Estimated by a model fitted to DFT

According to ML-predicted HSE06, tin incorporated on the hafnium sublattice next to phosphorus incorporated on the hafnium sublattice in monoclinic HfO₂ (remark: shallow levels aren't counted) has a (3−/−) thermodynamic transition level above the valence band edge of 4.55 eV.
According to ML-estimated HSE06, tantalum incorporated on the gallium sublattice next to lanthanum incorporated on the gallium sublattice in ZB GaAs (remark: shallow levels aren't counted) has a (0/+) thermodynamic transition level above the valence band edge of 0.94 eV.
According to ML-predicted HSE06, beryllium at an interstitial site next to hafnium incorporated on the gallium sublattice in beta-Ga₂O₃ has a complex binding energy (isolated defects minus complex) for Hf_Ga• + Beᵢ•• -> (Hf_Ga-Beᵢ)••• of -0.78 eV.
At the surrogate HSE06 level, sodium at an interstitial site next to nitrogen incorporated on the oxygen sublattice in monoclinic ZrO₂ (P2₁/c, #14) shows a complex binding energy (isolated defects minus complex) for N_O••••• + Naᵢ• -> (N_O-Naᵢ)•••••• of -0.29 eV.
According to surrogate HSE06, a native oxygen interstitial next to tungsten incorporated on the germanium sublattice in tetragonal GeO₂ has a complex binding energy (isolated defects minus complex) for neutral pair from neutral constituents of 2.26 eV.
At the ML-predicted HSE06 level, Fe on Al's site next to Zn on Al's site in alpha-Al2O3 (R-3c) shows a complex binding energy (isolated defects minus complex) for Fe_Al• + Zn_Al′ -> (Fe_Al-Zn_Al)× of 0.69 eV.
According to surrogate HSE06, tellurium incorporated on the nitrogen sublattice next to boron incorporated on the aluminum sublattice in wurtzite AlN (P6₃mc, #186) has a complex binding energy (isolated defects minus complex) for B_Al• + Te_N•• -> (B_Al-Te_N)••• of 1.73 eV.
At the ML-predicted HSE06 level, potassium at an interstitial site next to fluorine incorporated on the oxygen sublattice in alpha-quartz SiO₂ (P3₂21, #154) shows a complex binding energy (isolated defects minus complex) for F_O′ + Kᵢ• -> (F_O-Kᵢ)× of 1.78 eV.
According to ML-estimated HSE06, a zinc-on-gallium antisite next to titanium incorporated on the zinc sublattice in InGaZnO₄ (P2/m, #10) (ordered alloy) has a complex binding energy (isolated defects minus complex) for Ti_Zn•• + Zn_Ga′ -> (Ti_Zn-Zn_Ga)• of 0.78 eV.
At the ML-estimated HSE06 level, chlorine incorporated on the oxygen sublattice next to arsenic incorporated on the tin sublattice in alpha-SnO (P4/nmm, #129) (remark: shallow levels aren't counted) shows a (0/2+) thermodynamic transition level above the valence band edge of 0.12 eV.
At the surrogate HSE06 level, cobalt at an interstitial site next to substitutional boron in α-Ge shows a complex binding energy (isolated defects minus complex) for E_F = E_v + E_g/2 of 0.39 eV.
According to surrogate HSE06, tin incorporated on the aluminum sublattice next to copper incorporated on the aluminum sublattice in rhombohedral LaAlO₃ has a complex binding energy (isolated defects minus complex) for Cu_Al′ + Sn_Al• -> (Cu_Al-Sn_Al)× of 0.24 eV.
At the ML-estimated HSE06 level, Ta on Zr's site next to W on Hf's site in HfZrO4 (Pc) (an ordered alloy) shows a complex binding energy (isolated defects minus complex) for n-type limit, E_F = E_c of -0.62 eV.
According to ML-estimated r²SCAN, gallium-vacancy-assisted migration of gallium-site tungsten in GaSb (F4̄3m, #216) (zinc-blende, doubly negative) has a migration barrier of 1.96 eV.
According to ML-estimated HSE06, oxygen incorporated on the phosphorus sublattice next to gallium incorporated on the phosphorus sublattice in cubic InP (F4̄3m, #216) has a complex binding energy (isolated defects minus complex) for neutral pair from neutral constituents of 1.02 eV.
At the ML-HSE06 level, sulfur incorporated on the carbon sublattice next to sulfur incorporated on the carbon sublattice in 4H-SiC (P6₃mc, #186) (remark: shallow levels aren't counted) shows a (0/+) thermodynamic transition level below the conduction band edge of 0.32 eV.